cubic CdSe [F-43m], temperature: 300 / ML-r2SCAN / mean lattice thermal conductivity with one isotope of each element at 300 K by the Boltzmann equation in r2SCAN: 8.1 W/(m K)
tetragonal CsLiZnO₂ [I-4m2] / ML-r2SCAN / mean electron mass: 0.37 m_e